At the ML-DFT (r2SCAN) level, CaAl2GeO6 in No. 2 shows a hole effective mass of 4 m₀.
According to ML-DFT (r2SCAN), Ag4(SO4)Te in No. 198 has a hole effective mass of 5 m₀.
At the ML-DFT (r2SCAN) level, Tl2TeBr2F4 in No. 87 shows a hole effective mass of 1.7 m₀.
At the ML-r²SCAN+rVV10 level, ErAt9Pb3 in No. 63 shows a hole effective mass of 0.7 m₀.
At the ML-DFT (r2SCAN) level, SmB16SbPdO8 in C2/c shows a hole effective mass of 1.1 m₀.
At the ML-r²SCAN+rVV10 level, Cs2ZnCl4 in C2/m shows a hole effective mass of 2.9 m₀.
According to ML-DFT (r2SCAN), Sb2TeS2 in No. 12 has a hole effective mass of 0.6 m₀.
According to ML-r²SCAN+rVV10, Rb2SeBr6 in No. 162 has a hole effective mass of 2.5 m₀.
At the ML-DFT (r2SCAN) level, TlPrTe2 in No. 166 shows a hole effective mass of 0.23 m₀.
At the ML-r²SCAN+U level, K2NaMnO4 in P21/m shows a hole effective mass of 7 m₀.
At the ML-DFT (r2SCAN) level, Cs2RbBe2NbO6 in No. 1 shows a hole effective mass of 9 m₀.
According to ML-r²SCAN+U, Ta2O5 in No. 59 has a hole effective mass of 2.3 m₀.
According to ML-DFT (r2SCAN), NiTaNbO6 in No. 18 has a hole effective mass of 5 m₀.
At the ML-r²SCAN+rVV10 level, C15H9VF2O3 in No. 2 shows a hole effective mass of 16 m₀.
According to ML-r²SCAN+rVV10, CdIn2Cl6 in No. 149 has a hole effective mass of 2.2 m₀.
At the ML-DFT (r2SCAN) level, RbSbTeO6 in No. 2 shows a hole effective mass of 9 m₀.
According to ML-r²SCAN+rVV10, C28H16N4O2As2 in No. 2 has a hole effective mass of 5 m₀.
According to ML-r²SCAN+U, Y2AlCrO6 in No. 14 has a hole effective mass of 5 m₀.
At the ML-r²SCAN+rVV10 level, C12H6HgI2N2O2 in Cc shows a hole effective mass of 4 m₀.
At the ML-r²SCAN+U level, AgRu2TeO6 in P1 shows a hole effective mass of 3.0 m₀.
According to ML-DFT (r2SCAN), K3RbMg6F16 in No. 12 has a hole effective mass of 14 m₀.
According to ML-DFT (r2SCAN), ScMgIrSn in No. 216 has a hole effective mass of 0.5 m₀.
At the ML-DFT (r2SCAN) level, Sr15Zr3Ti2Al10O40 in No. 1 shows a hole effective mass of 4 m₀.
According to ML-r²SCAN+rVV10, Ag3CuI4 in I-42m has a hole effective mass of 1.1 m₀.